Surrogate-model predictions

When C2/m In2Ge2O7(010) on P63/mmc CaIn2P2(0001) is calculated with ML-r2SCAN+rVV10, the work of separation is 1.71 J/m².

When R-3m Ti8C5(01-15) on Immm K2PtS2(011) is calculated with ML-r2SCAN+rVV10 (remark: this method failed a lab check: work of separation), the work of separation is 1.07 J/m².